{"formula": "triclinic C16H15NO2S", "sg": "P-1", "xc": "ML-r2SCAN+rVV10", "effective mass of holes [m_e]": 9.8}
{"formula": "monoclinic Fe2O7Ru2", "sg": "C2/m", "case": "T/K = 300", "xc": "ML-r2SCAN", "isotopically pure κph [W/m-K]": 5.1}
{"formula": "orthorhombic Ba2Si3", "sg": "Immm", "xc": "ML-r2SCAN", "modulus of elasticity in shear [GPa]": 27.3}
{"formula": "tetragonal molybdenum disilicide (110) on top of orthorhombic disilicon dinitride oxide (110)", "xc": "ML-r2SCAN+rVV10 with HSE06 band edges", "remark": "this method failed a lab check", "n-type Schottky barrier [eV]": 3.82}
{"formula": "orthorhombic F6KTiTl(031) surface", "sg": "Pma2", "case": "from the bulk band edges", "xc": "ML-HSE06", "ionization potential [eV]": 8.38}
{"formula": "monoclinic Ag4Cd13MgNaY", "sg": "C2/m", "xc": "ML-r2SCAN", "ΔHf [eV atom⁻¹]": -0.10}
{"formula": "KZn2Sb2", "sg": "P4/nmm", "case": "(201) surface", "xc": "ML-r2SCAN+rVV10", "vacuum work function [eV]": 3.64}
{"formula": "Pnma Sr2Ge(100) on P63/mmc MoTe2(0001)", "xc": "ML-r2SCAN+rVV10", "remark": "this method failed a lab check", "separation work [J m⁻²]": 0.59}
{"formula": "BiNaF8", "sg": "P21/m", "xc": "ML-r2SCAN+rVV10", "effective mass of holes [m_e]": 13.6}
{"formula": "YRh2 on O-terminated diamond(001)", "xc": "ML-r2SCAN with HSE06 band edges", "remark": "this method failed a lab check", "n-type Schottky barrier [eV]": 4.05}
{"formula": "cubic AgCuNb6(221) surface", "sg": "Pm-3", "xc": "ML-r2SCAN", "vacuum work function [eV]": 3.88}
{"formula": "hexagonal PuSb16Sr6Te13", "sg": "P63/mmc", "xc": "ML-r2SCAN", "predicted bandgap energy [eV]": 0.00}
{"formula": "rhombohedral CNZr2", "sg": "R-3m", "case": "neutral nitrogen vacancy (VN), N-rich regime", "xc": "ML-r2SCAN", "formation enthalpy [eV]": 3.60}
{"formula": "monoclinic Ce2HfK2S6", "sg": "C2/m", "xc": "ML-r2SCAN+rVV10", "CBM effective mass [m_e]": 1.22}
{"formula": "triclinic Co8Cr7F40Sb", "sg": "P-1", "xc": "ML-r2SCAN+U", "predicted bandgap energy [eV]": 2.43}
{"formula": "monoclinic AsP", "sg": "P2/m", "xc": "ML-r2SCAN+rVV10", "compression modulus [GPa]": 31.1}
{"formula": "cubic S6ScTb3", "sg": "Ia-3", "xc": "ML-r2SCAN", "CBM effective mass [m_e]": 0.82}
{"formula": "cubic tungsten", "sg": "Pm-3n", "case": "single calcium impurity atom", "xc": "ML-r2SCAN", "solution energy relative to the elemental solute [eV]": 4.30}
{"formula": "junction between In0.375Ga0.625As0.1875Sb0.8125 and cadmium sulfide, strained to InP (001)", "xc": "ML-HSE06 + spin-orbit coupling", "remark": "this method failed a lab check", "conduction-band edge of the second layer above that of the first layer [eV]": -0.43}
{"formula": "amorphous Sb97Sr3 oxynitride with 16% N", "xc": "an ML model of a learned potential", "mass density [g/cm³]": 4.97}
{"formula": "Ce(001) on Si2N2O(110) (sinoite structure)", "xc": "ML-r2SCAN+rVV10", "remark": "this method failed a lab check", "ideal work of separation (W_sep) [J m⁻²]": 2.52}
{"formula": "rhombohedral Ca2Cu3Ge", "sg": "R-3m", "xc": "ML-r2SCAN", "predicted bandgap energy [eV]": 0.00}
{"formula": "tetragonal BiSn", "sg": "P4/nmm", "case": "bismuth–tin anti-site defect pair, charge: 0", "xc": "ML-r2SCAN+rVV10", "E_f (close antisite pair) [eV]": 0.25}
{"formula": "amorphous Ga9Ge18S73", "xc": "ML-r2SCAN+D3", "remark": "a learned potential made the glass", "predicted gap without tail states [eV]": 2.13}